compound & theory & work function of the film minus that of the substrate [eV] \\
\hline
Cr$_2$AlC(0001)/MoB(001) interface & ML-r2SCAN+rVV10 & 0.07 \\
TaN(10$\bar{1}$0) [P$\bar{6}$m2]/Ir$_2$P(111) interface & ML-r2SCAN+rVV10 & 0.45 \\
I4/mmm MoSi2(110) on Fd-3m ZrMo2(100) & ML-r2SCAN+rVV10 & 0.51 \\
NdB$_6$(111)/CuSe$_2$(010) interface & ML-r2SCAN+rVV10 & -1.23 \\
Pd$_4$S(110)/Co$_2$B(211) interface & ML-r2SCAN+rVV10 & -0.23 \\
P63/mmc Ti3Al(10-10) on P41212 Ti5Ge4(101) & ML-r2SCAN+rVV10 & -0.77 \\
RuO$_2$(100)/FeNi$_3$(100) interface & ML-r2SCAN+rVV10 & 1.06 \\
Fm-3m Al(111) on Pa-3 CuS2(100) & ML-r2SCAN+rVV10 & -1.25 \\
Pnma TiB(210) on P63/mmc Ho(0001) & ML-r2SCAN+rVV10 & 0.94 \\
CuMnAs(100)/MgAu(110) interface & ML-r2SCAN+rVV10 & 0.07 \\
Al(111)/AlB2-type YSi$_2$(10$\bar{1}$1) interface & ML-r2SCAN+rVV10 & 0.03 \\
PrMg(100)/NiAl(110) interface & ML-r2SCAN+rVV10 & -2.29 \\
YIr$_2$(100)/hexagonal NbN(10$\bar{1}$1) interface, lattice match 3 & ML-r2SCAN+rVV10 & 0.80 \\
Cu(111)/Nb$_3$Ge(110) interface & ML-r2SCAN+rVV10 & 1.13 \\
TaC(100)/NiSb(10$\bar{1}$0) interface & ML-r2SCAN+rVV10 & -1.15 \\
tetragonal YSi$_2$(001)/NiSi(111) interface & ML-r2SCAN+rVV10 & 0.00 \\
Mo$_2$N(001)/RuO$_2$(100) interface, lattice match 4 & ML-r2SCAN+rVV10 & -2.10 \\
Fm-3m Ag(110) on P6/mmm YbSi2(11-20) & ML-r2SCAN+rVV10 & 0.24 \\
P42/mnm CrO2(110) on Pm-3m ScPt3(111) & ML-r2SCAN+rVV10 & 1.41 \\
Ni$_3$Se$_2$(10$\bar{1}$1)/TiC(100) interface & ML-r2SCAN+rVV10 & 0.00 \\
TiSi(001)/TiSb$_2$(110) interface & ML-r2SCAN+rVV10 & -0.78 \\
Cmcm BaPd(010) on Cmcm FeAl6(001), fit 2 & ML-r2SCAN+rVV10 & -2.24 \\
Hf(0001)/YMg(111) interface & ML-r2SCAN+rVV10 & 1.54 \\
Fd-3m NdMg2(111) on P63/mmc Ru(10-10) & ML-r2SCAN+rVV10 & -1.60 \\